ML estimates (not first-principles results).

Formula & Symmetry & Theory & Optical dielectric constant (real part, 633 nm) \\
\hline
tetragonal Sr5AsSe4 & I4/mmm & ML-r²SCAN+rVV10 & 3.3 \\